Rough figures, taken from calculations and perturbed at random.

The approximate r2SCAN value of the energy difference ΔE when replacing Ga in the fourth GaAs atomic layer, measured from the main interface site for B in place of Al or Ga at the interface of Al0.5Ga0.5As on GaAs(001) (1.56×10¹⁴ per cm²) is about 0.00 eV.
The approximate r2SCAN functional places the energy on the substitutional site in the interior of Si relative to the main interface site for the Si0.5Ge0.5/Si(110) heterostructure with an interfacial Ge or Si atom replaced by Pb (incorporated dose: 1.19x10^14 at/cm2) (remark: the alloy is an ordered stand-in) at about 0.0 eV.
If approximate HSE06 is used for Mg in place of Al, Ga or In at the interface of In0.5Al0.5P on In0.5Ga0.5P(001) (1.55×10¹⁴ per cm²), the resulting energy difference ΔE when replacing Ga in the fourth In0.5Ga0.5P atomic layer, measured from the main interface site is 0.0 eV.
System: Ga- or In-site Be at the In0.25Ga0.75As-on-GaAs(001) interface (incorporated dose: 1.56x10^14 at/cm2); functional: approximate r2SCAN; E(Ga site, bulk In0.25Ga0.75As) − E(main interface site): 0.0 eV.
